Estimated by a model fitted to DFT

Ag (110) [Fm-3m] deposited on Nb2Se (001) [C2/m] by ML-r2SCAN+rVV10 → work of separation 1.23 J/m²